ML estimates for materials that may not exist

When the AuAl2(111)/monolayer WSe2 junction is calculated with ML-r2SCAN+rVV10, the unrelaxed work of separation W_sep is 0.49 J m-2.

We ran ML-r2SCAN+rVV10 on the NbN(100)/monolayer GaTe junction and found that its unrelaxed work of separation W_sep is 0.86 J m-2.

When the Ag(111)/monolayer WSe2 junction is calculated with ML-r2SCAN+rVV10, the unrelaxed work of separation W_sep is 0.64 J m-2.

When monolayer PdS2 on VS2 is calculated with ML-r2SCAN+rVV10, the unrelaxed work of separation W_sep is 0.31 J m-2.

When the ZrSiS/monolayer HfSe2 junction is calculated with ML-r2SCAN+rVV10, the unrelaxed work of separation W_sep is 0.27 J m-2.

We ran ML-r2SCAN+rVV10 on the TiTe2/monolayer WSSe (S side down) junction and found that its unrelaxed work of separation W_sep is 0.27 J m-2.

When the TaC(100)/monolayer TiS3 junction is calculated with ML-r2SCAN+rVV10, the unrelaxed work of separation W_sep is 0.99 J m-2.

When the Ga(010)/monolayer phosphorene junction is calculated with ML-r2SCAN+rVV10, the unrelaxed work of separation W_sep is 1.14 J m-2.

We ran ML-r2SCAN+rVV10 on the VSe2/monolayer MoSSe (S side down) junction and found that its unrelaxed work of separation W_sep is 0.31 J m-2.

We ran ML-r2SCAN+rVV10 on the Ni(111)/monolayer PtS2 junction and found that its unrelaxed work of separation W_sep is 1.77 J m-2.

When the Ag(110)/monolayer MoTe2 junction is calculated with ML-r2SCAN+rVV10, the unrelaxed work of separation W_sep is 0.80 J m-2.

We ran ML-r2SCAN+rVV10 on the Ag(111)/monolayer PtS2 junction and found that its unrelaxed work of separation W_sep is 0.89 J m-2.

We ran ML-r2SCAN+rVV10 on the RhTe2/monolayer h-BN junction and found that its unrelaxed work of separation W_sep is 0.25 J m-2.

When the Tl(0001)/monolayer ZrSe2 junction is calculated with ML-r2SCAN+rVV10, the unrelaxed work of separation W_sep is 0.62 J m-2.

We ran ML-r2SCAN+rVV10 on the VTe2/monolayer Bi2Se3 junction and found that its unrelaxed work of separation W_sep is 0.26 J m-2.

When the Ti(0001)/monolayer PdS2 junction is calculated with ML-r2SCAN+rVV10, the unrelaxed work of separation W_sep is 6.92 J m-2.